Surrogate-model predictions

According to ML-HSE06 hybrid DFT, Mg on the Hf site next to the Be interstitial in baddeleyite-type HfO2 has a complex binding energy (neutral pair from neutral constituents, energy cost of separating the pair) of 7.93 eV.